Approximate values from a learned model for materials that may not exist:

With ML-r2SCAN with hybrid band edges, we obtain for an a-Zr0.6Tm0.4O1.8/GaN gate stack (remark: a learned potential made the glass; this method failed a lab check; 4f levels left out) an electron barrier of 1.5 eV.
Calculations on an a-Ti0.7Tb0.3O1.85/1L WS2 gate stack with ML-r2SCAN with hybrid band edges (remark: a learned potential made the glass; this method failed a lab check; 4f levels left out) yield an electron barrier of 0.8 eV.
Calculations on an a-Ti0.6Hf0.4O1.22N0.52/4H-SiC gate stack with ML-r2SCAN with hybrid band edges (remark: a learned potential made the glass; this method failed a lab check) yield an electron barrier of -0.7 eV.
With ML-r2SCAN with hybrid band edges, we obtain for amorphous Hf0.5Ga0.5O1.5N0.17 on 4H-SiC (remark: a learned potential made the glass; this method failed a lab check) an electron barrier of 0.2 eV.
With ML-r2SCAN with hybrid band edges, we obtain for an a-Sc0.9Zn0.1O1.45/Si3Ge gate stack (remark: a learned potential made the glass; this method failed a lab check) an electron barrier of 1.8 eV.
With ML-r2SCAN with hybrid band edges, we obtain for an a-Zr0.7Y0.3O1.85/4H-SiC gate stack (remark: a learned potential made the glass; this method failed a lab check) an electron barrier of 0.3 eV.
With ML-r2SCAN with hybrid band edges, we obtain for an a-B0.7Ge0.3O1.65/4H-SiC gate stack (remark: a learned potential made the glass; this method failed a lab check) an electron barrier of 2.3 eV.
Calculations on an a-Sm0.7Hf0.3O1.65/Si gate stack with ML-r2SCAN with hybrid band edges (remark: a learned potential made the glass; this method failed a lab check; 4f levels left out) yield an electron barrier of 1.6 eV.
With ML-r2SCAN with hybrid band edges, we obtain for amorphous Hf0.6Dy0.4O1.8 on GaN (remark: a learned potential made the glass; this method failed a lab check; 4f levels left out) an electron barrier of 1.7 eV.
Calculations on an a-ScTaO4/1L MoSe2 gate stack with ML-r2SCAN with hybrid band edges (remark: a learned potential made the glass; this method failed a lab check) yield an electron barrier of 1.4 eV.
Calculations on an a-Sc0.8Ti0.2O1.6/InAlAs2 gate stack with ML-r2SCAN with hybrid band edges (remark: a learned potential made the glass; this method failed a lab check) yield an electron barrier of 1.4 eV.
Calculations on an a-P0.7Lu0.3O0.84N0.21/4H-SiC gate stack with ML-r2SCAN with hybrid band edges (remark: a learned potential made the glass; this method failed a lab check) yield an electron barrier of 2.5 eV.
Calculations on an a-Al0.7Sr0.3O1.35/SiGe3 gate stack with ML-r2SCAN with hybrid band edges (remark: a learned potential made the glass; this method failed a lab check) yield an electron barrier of 2.4 eV.
Calculations on an a-Nd0.6Ta0.4O1.9/Ge gate stack with ML-r2SCAN with hybrid band edges (remark: a learned potential made the glass; this method failed a lab check; 4f levels left out) yield an electron barrier of 2.6 eV.
With ML-r2SCAN with hybrid band edges, we obtain for amorphous N0.8Y0.2O1.5 on monolayer MoS2 (remark: a learned potential made the glass; this method failed a lab check) an electron barrier of 1.7 eV.
Calculations on an a-Si0.7Ge0.3O2/1L WS2 gate stack with ML-r2SCAN with hybrid band edges (remark: a learned potential made the glass; this method failed a lab check) yield an electron barrier of 1.9 eV.
Calculations on an a-Mg0.5Si0.5O0.91N0.39/GaN gate stack with ML-r2SCAN with hybrid band edges (remark: a learned potential made the glass; this method failed a lab check) yield an electron barrier of 2.3 eV.
With ML-r2SCAN with hybrid band edges, we obtain for amorphous Si0.8Al0.2N1.27 on 4H-SiC (remark: a learned potential made the glass; this method failed a lab check) an electron barrier of 1.2 eV.
Calculations on amorphous Nd0.8Hf0.2O1.6 on 3C-SiC with ML-r2SCAN with hybrid band edges (remark: a learned potential made the glass; this method failed a lab check; 4f levels left out) yield an electron barrier of 2.8 eV.
With ML-r2SCAN with hybrid band edges, we obtain for an a-Ti0.8Si0.2O2/1L MoSe2 gate stack (remark: a learned potential made the glass; this method failed a lab check) an electron barrier of 0.2 eV.
Calculations on an a-Ti0.9Hf0.1O1.22As0.52/GaN gate stack with ML-r2SCAN with hybrid band edges (remark: a learned potential made the glass; this method failed a lab check) yield an electron barrier of 0.5 eV.
With ML-r2SCAN with hybrid band edges, we obtain for an a-LuAlO3/GaN gate stack (remark: a learned potential made the glass; this method failed a lab check) an electron barrier of 1.9 eV.
With ML-r2SCAN with hybrid band edges, we obtain for an a-Si0.9Al0.1O1.67N0.19/1L WSe2 gate stack (remark: a learned potential made the glass; this method failed a lab check) an electron barrier of 2.2 eV.
With ML-r2SCAN with hybrid band edges, we obtain for an a-TiO1.22N0.52/Si gate stack (remark: a learned potential made the glass; this method failed a lab check) an electron barrier of -0.2 eV.
Calculations on an a-SrCaO2/InGaAs2 gate stack with ML-r2SCAN with hybrid band edges, after melting in r2SCAN (remark: this method failed a lab check) yield an electron barrier of 2.0 eV.
With ML-r2SCAN with hybrid band edges, we obtain for an a-N0.7Mg0.3O2.05/4H-SiC gate stack (remark: a learned potential made the glass; this method failed a lab check) an electron barrier of 1.7 eV.
Calculations on an a-Al2Ca2O5/1L MoS2 gate stack with ML-r2SCAN with hybrid band edges (remark: a learned potential made the glass; this method failed a lab check) yield an electron barrier of 3.3 eV.
With ML-r2SCAN with hybrid band edges, we obtain for an a-BO1.29N0.14/Si gate stack (remark: a learned potential made the glass; this method failed a lab check) an electron barrier of 3.6 eV.
With ML-r2SCAN with hybrid band edges, we obtain for an a-Dy0.9Mg0.1O1.45/GaN gate stack (remark: a learned potential made the glass; this method failed a lab check; 4f levels left out) an electron barrier of 1.2 eV.
With ML-r2SCAN with hybrid band edges, we obtain for amorphous Si0.6Sn0.4O2 on GaN (remark: a learned potential made the glass; this method failed a lab check) an electron barrier of 0.7 eV.
With ML-r2SCAN with hybrid band edges, we obtain for amorphous Ti0.9Er0.1O1.67N0.19 on GaN (remark: a learned potential made the glass; this method failed a lab check; 4f levels left out) an electron barrier of 0.4 eV.
With ML-r2SCAN with hybrid band edges, we obtain for an a-Sm0.6P0.4O1.9/GaN gate stack (remark: a learned potential made the glass; this method failed a lab check; 4f levels left out) an electron barrier of 3.0 eV.